Surrogate-model predictions

Pnma CoB(001) on P63/mmc Cr2AlC(0001) by estimated r2SCAN+rVV10 => separation work 5.14 J m⁻²
cubic Na(110) with an orthorhombic Nb5B6(010) overlayer by estimated r2SCAN+rVV10 => separation work 1.34 J m⁻²
cubic Cu(100) with an orthorhombic Ni2Si(001) overlayer by estimated r2SCAN+rVV10 => separation work 3.6 J m⁻²
orthorhombic NiSi(001) with a hexagonal Sr(10-10) overlayer by estimated r2SCAN+rVV10 => separation work 2.07 J m⁻²